A fitted model's guesses for materials that may not exist.

Task: estimate the ML-HSE06 result for amorphous Si93Al7 oxynitride with 31% N (remark: a learned potential made the glass).
Answer: estimated bandgap with tail states 4.8 eV

Task: estimate the ML-r2SCAN result for a (132̄) slab of monoclinic Pb₂In₈Tl in C2/m, monoclinic.
Answer: surface energy γ 0.3 J/m2

Task: estimate the ML-r2SCAN result for trigonal TaGaO₄ in P3₁21, trigonal.
Answer: ε∞ 2.9

Task: estimate the ML-r2SCAN result for rhombohedral Al₃LiCs₂F₁₂ in R3̄m, rhombohedral.
Answer: average LTC at 300 K excluding isotope scattering, from r2SCAN Boltzmann transport calculations 1.8 W/(m·K)

Q: What does ML-HSE06 give for a Ge atom occupying a F lattice site in rhombohedral SnZnF₆ in R3̄, rhombohedral (remark: further charges may be stable)?
A: The E(0/+1) - E_VBM is 4.0 eV.

Task: estimate the ML-r2SCAN with HSE06 band edges result for a Tb atom occupying a Ca lattice site in orthorhombic MgCa₃O₄ in Cmmm, orthorhombic (growth conditions most conducive to defect formation) (remark: further charges may be stable).
Answer: defect formation energy at mid-gap -1.4 eV

Task: estimate the ML-r2SCAN+rVV10 result for cubic BiSr₂I in Fd3̄m, cubic.
Answer: estimated bandgap energy 1.3 eV

Task: estimate the ML-r2SCAN+U result for a neutral F vacancy in trigonal NiLiInF₆ in P3̄1c, trigonal (μ_F at the F-rich limit).
Answer: formation energy 5.3 eV

Q: What does ML-HSE06 give for a (001) slab of scheelite-type ReNaO₄ (from the bulk band edges)?
A: The ionization energy is 8.9 eV.

Task: estimate the ML-r2SCAN+rVV10 result for 2L-CoPtTe₄ (remark: this method failed a lab check).
Answer: W_sep 0.72 J/m2

Q: What does ML-r2SCAN give for crystalline Hf3Nb on amorphous HfSiO4 with 4.5 O/nm² between them (remark: a learned potential made the glass; this method failed a lab check)?
A: The effective workfunction Φ_eff is 3.9 eV.

Q: What does ML-r2SCAN give for Pd3Ti on amorphous SiO2 (remark: a learned potential made the glass)?
A: The rigid work of separation is 0.6 J/m2.